ML-HSE06 + spin-orbit coupling gives the interface of Al0.8125In0.1875Sb with Ga0.6875Al0.3125Sb (substrate: In0.6875Al0.3125Sb(110)) (remark: this method failed a lab check) a CBO (Al0.3125Ga0.6875Sb − In0.1875Al0.8125Sb) of -0.6 eV.

ML-HSE06 + spin-orbit coupling predicts that the interface of In0.75Al0.0625Ga0.1875As0.6875P0.3125 with Ga0.5In0.5As (substrate: In0.875Ga0.125P(001)) (remark: this method failed a lab check) has a CBO (In0.5Ga0.5As − In0.75Al0.0625Ga0.1875As0.6875P0.3125) of -0.1 eV.

ML-HSE06 + spin-orbit coupling gives the interface of ZnTe with Al0.1875In0.8125As (substrate: Zn0.575Cd0.425Se(001)) (remark: this method failed a lab check) a CBO (In0.8125Al0.1875As − ZnTe) of -1.3 eV.

ML-HSE06 + spin-orbit coupling gives In0.4375Ga0.5625As/AlAs0.375P0.625 on In0.3125Ga0.6875As(001) (remark: this method failed a lab check) a CBO (AlAs0.375P0.625 − In0.4375Ga0.5625As) of 0.3 eV.